These calculated values have been blurred a little, so none is exact

Within approximate HSE06, a complex of a single N vacancy and the B monovacancy at nearest-neighbour separation in h-BN in P63/mmc is found to have a E_C − ε(0/-1) of 3.33 eV.
A C atom occupying an As site paired with a Zn atom occupying a Ga site in In0.5Ga0.5As, with In and Ga in alternate (001) planes (the real alloy is mostly random) was studied in approximate HSE06 (remark: at or just beyond a band edge in HSE06), where its depth of the -1/-2 level below the CBM equals 0.73 eV.